Crystal	Space group	Case	Theory	Remark	Result
Mg2NF (001) with a TaS2 (0001) overlayer	-	-	ML-r2SCAN+rVV10	this method failed a lab check	work of separation 0.8 J/m²
Ba2FeScO5	P21/m	-	ML-r2SCAN+U and HSE06	-	high-frequency dielectric constant 4.0
amorphous Sc0.6B0.4O0.91N0.39 on 4H-SiC	-	-	ML-r2SCAN with hybrid band edges	a learned potential made the glass; this method failed a lab check	conduction-edge offset (barrier for electrons) 0.9 eV
PtGe2	Fm-3m	-	ML-DFT (r2SCAN)	-	electrical resistivity at 300 K 24 uOhm cm
La2Pd3Al2	Cmcm	-	ML-DFT (r2SCAN)	-	predicted band gap 0.0 eV
SiO2 (100) (P41212) with a RbCaF3 (100) overlayer	-	-	ML-r2SCAN+rVV10	this method failed a lab check	work of separation 2.0 J/m²
La35ZnNi19Ir21Rh2	R-3m	single Ir ↔ Ni site swap, charge: 0	ML-DFT (r2SCAN)	-	antisite pair formation energy (nearby sites) -0.1 eV
glassy Ga-Sn-In-O (cation ratio Ga:Sn:In = 55:28:17)	-	-	ML-r2SCAN+rVV10	a learned potential made the glass	ρ 6.0 g cm⁻³
Sr2HfTiO6	P4mm	(110) surface	an ML model of the study of adsorption in HSE06+D4 (starting from r2SCAN's structures)	-	HSE06+D4 adsorption energy of hydrogen 0.2 eV
Hf3Al	Fm-3m	(110) surface	ML-RPBE	-	DFT-RPBE CO adsorption energy -2.6 eV
YF3 (111)/Mg2Si (111) junction	-	-	ML-r2SCAN+rVV10 with HSE06 band edges	-	valence band lineup (YF3 measured from Mg2Si) -7.2 eV
NaHf2N3	P-3m1	-	ML-DFT (r2SCAN)	-	formation energy per atom -1.7 eV per atom
In16SnGe7Te32	I-4	(102) surface	ML-DFT (r2SCAN)	-	surface formation energy 0.2 J/m²
Hf4CoP	P4/mcc	(101) surface	ML-DFT (r2SCAN)	-	surface formation energy 2.0 J/m²
Na3Nd2I2Br7	Cmcm	at 300 K	ML-r2SCAN+rVV10	-	lattice thermal conductivity κ_pure of isotopically pure material 0.5 W/mK
crystalline Ta3SnN4/amorphous ZrO2	-	-	ML-DFT (r2SCAN)	a learned potential made the glass	unrelaxed Wad 1.1 J/m²